Estimates, from a fitted model

ML-estimated rigidity modulus [GPa]
InNb4C3 124
HfNi0.19Al1.81 80
Ta3.34Sb0.66 75
W2Ru3Mo2C7 198
Ca0.15Mg0.85O 111
GeSb 23.7
CeNi2Au 38.4
Be5Si3 99